Neural-network predictions for possibly hypothetical materials (not calculations):

With ML-r2SCAN, we obtain for Ni9ClGa2 (P4/mmm) a density of 8.51 g/cm^3.